Calculated results with some random noise added

We ran approximate HSE on Al on Zn's site next to Cu on Zn's site in wurtzite ZnO (space group P63mc) and found that its binding energy (positive if they attract) (Al_Zn(+1) + Cu_Zn(0) → Al_Zn–Cu_Zn(+1)) is -0.33 eV.

When a V$_\text{N}$-Ge$_\text{Ga}$ pair in wurtzite GaN (space group P6$_3$mc, hexagonal) is calculated with approximate HSE, the binding energy (positive if they attract) (Fermi level at mid-gap) is -0.64 eV.

When a V$_\text{O}$-Mg$_\text{In}$ pair in bixbyite In$_2$O$_3$ is calculated with approximate HSE, the binding energy (positive if they attract) (Mg_In(0) + v_O(+2) → Mg_In–v_O(+2)) is 0.63 eV.

When a F$_\text{i}$-Sn$_\text{In}$ pair in InGaZnO$_4$ (space group P2/m, monoclinic) (alloy with ordered site occupancy) is calculated with approximate HSE (remark: Sn_In–F_i(+1) is lower with its parts further apart; the host may rearrange around Sn_In–F_i(+1); Sn_In–F_i can rearrange into a lower defect; F_i can rearrange into a lower defect), the binding energy (positive if they attract) (Sn_In(+1) + F_i(0) → Sn_In–F_i(+1)) is 0.44 eV.

We ran approximate HSE on Mo on W's site next to a vacancy of W in 2H-WSe2 (space group P63/mmc) and found that its binding energy (positive if they attract) (Mo_W(0) + v_W(0) → Mo_W–v_W(0)) is -0.02 eV.

We ran approximate HSE on F on O's site next to a vacancy of O in Si2N2O (space group Cmc21) and found that its binding energy (positive if they attract) (F_O(-1) + v_O(-1) → F_O–v_O(-2)) is -0.09 eV.

When a Si$_\text{Hf}$-C$_\text{O}$ pair in monoclinic HfO$_2$ (space group P2$_1$/c, monoclinic) is calculated with approximate HSE (remark: C_O–Si_Hf(+6) has rearranged away from the named sites; C_O–Si_Hf(+6) may not be converged; the host may rearrange around C_O(+6); C_O(+6) may not be converged), the binding energy (positive if they attract) (Fermi level at the host's own trapped hole's level) is 2.54 eV.

We ran approximate HSE on a H$_\text{i}$-N$_\text{B}$ pair in h-BN (remark: N_B(+2) may not be converged) and found that its binding energy (positive if they attract) (Fermi level at the valence band's top) is -0.65 eV.